# Properties predicted by machine learning for materials that may not exist (not simulated directly)

## Sr$_{2}$Co$_{3}$Zn in R$\bar{3}$m, no. 166, (0001) surface plane
ML-r²SCAN results
surface energy per unit area: 0.60 J m-2

## Ga$_{0.3125}$Al$_{0.6875}$As/GaSb$_{0.375}$As$_{0.625}$ (substrate: AlP(110))
ML-HSE06 + SOC results
remark: this method failed a lab check
conduction band offset E$_{c}$(GaAs$_{0.625}$Sb$_{0.375}$) − E$_{c}$(Al$_{0.6875}$Ga$_{0.3125}$As): 0.01 eV

## Ni$_{2}$GaAlS$_{5}$ in P$\bar{3}$m1, no. 164
ML-r2SCAN+rVV10 results
modulus of rigidity: 30.5 GPa

## Re on amorphous HfSiO4
ML-r²SCAN results
remark: a learned potential made the glass
unrelaxed work of separation: 1.52 J m-2